Compound  Symmetry  Theory  Result
La4Cu3Zn  Pmm2  ML-r²SCAN  reflectance (λ = 650 nm) 65.4 %
LaGa4Al2  Immm  ML-r²SCAN  interband part of Im ε(ω) at a photon energy of 0.75 eV 38.7
SrMg3(CO3)4  R32  ML-r²SCAN  largest longitudinal piezoelectric stress constant 0.41 C m⁻²
Zn3Te4H24Se2S18N12  P-1  ML-r2SCAN+rVV10 shifted to the HSE06 gap  linear absorption coefficient (direct transitions, 589 nm) 0.0 per μm